formula	symmetry	case	method	remark	result
Sc6Ag5Al	Cmmm	-	ML-PBEsol	-	bulk modulus 89 GPa
TeO3	Fddd	-	ML-r2SCAN	-	energy of formation -0.83 eV/atom
Mn3Nb2Co3B16	P6/mmm, No. 191	-	ML-r2SCAN	-	predicted band gap 0.00 eV
Ba4HfAs4	P42/nmc, No. 137	-	ML-r²SCAN+rVV10	without LO-TO splitting	top optical phonon 244 cm-1
Sr2BeS3(01-12) slab	P-3m1, No. 164	-	ML-r²SCAN+rVV10	-	ionization energy 4.71 eV
Ag3TlO3	P-1, No. 2	-	ML-r2SCAN	-	energy of formation -0.35 eV/atom
Al–Ge–Se glass (31 at.% Al, 27 at.% Ge and 42 at.% Se)	-	-	ML-r²SCAN+rVV10	a learned potential made the glass	Young's modulus 55 GPa
a-Si0.8Dy0.2O1.9 deposited on GaN	-	-	ML-r²SCAN with hybrid band edges	a learned potential made the glass; this method failed a lab check; 4f levels left out	electron barrier 3.54 eV
KTlO	C2/m	(31-1) surface	ML-r2SCAN	-	surface energy 0.23 J/m2
PbF4 (2L)	-	-	ML-r²SCAN+rVV10	this method failed a lab check	work of separation 0.437 J/m²
BaScSnBi2	Cmc21, No. 36	-	ML-r²SCAN+rVV10	-	bulk modulus 39.6 GPa
Rh2Sr5	R-3m, No. 166	Sr vacancy hopping, path: the easiest	ML-r²SCAN on a learned potential's paths	-	migration barrier 0.50 eV
ZrSiSe/1L-phosphorene junction	-	-	ML-r²SCAN+rVV10	-	unrelaxed work of separation 0.30 J/m²
BaOsIrB2	I-4m2, No. 119	-	ML-r2SCAN	-	energy of formation -0.45 eV/atom
Y3Nb2FeSb6O26	C2/m, No. 12	-	ML-r²SCAN+U	-	mean electron mass 3.3 m_e
Ba2ZnHfTe5	Cmc21	(150) surface	ML-r2SCAN	-	ionization energy 4.75 eV